Estimates, from a fitted model

Columns: ML-estimated microhardness [GPa]; ML-estimated thermal conductivity λ [W/(m K)]
Mn2.261Co0.399Rh5B2 = 6.5 13
Ti2Al0.5Sn0.5C = 4.10 34
Ti2Al0.21Sn0.79C = 4.05 27
LaSi0.66B0.34Pt3 = 5.4 17
V0.74Ti0.26C = 35.0 32
Ti3CoC2 = 9.4 20
ErRh3Sn (Pm-3m) = 4.06 14
CSe2 = 1.11 4.4